- P63/mmc Nb2GaC(0001) on Fm-3m Be2C(111), fit 2: ML-r2SCAN+rVV10 with HSE06 band edges (remark: this method failed a lab check) electron barrier 1.0 eV
- TcCCl<sub>7</sub> (No. 38): ML-HSE06 predicted band gap 2.3 eV